Estimates, from a fitted model

Cs$_{2}$SnI$_{2}$F$_{4}$'s ML-estimated band gap is 2.66 electron volts.
"GaBiBr$_{6}$","ML-estimated volume modulus","12.4 GPa"
Properties of ZrTe$_{2}$O$_{8}$
ML-estimated linear thermal expansion coefficient: 3.9 ×10⁻⁶ K⁻¹
Product: SrSi$_{2}$PbO$_{6}$
ML-estimated band gap: 4.10 electron volts